ML-r²SCAN gives an AgCuOS(001) slab in P21/m a surface energy of 0.4 J/m².

ML-r²SCAN predicts that a Mn2SnN3(021) slab in Cmc21 has a surface energy of 1.1 J/m².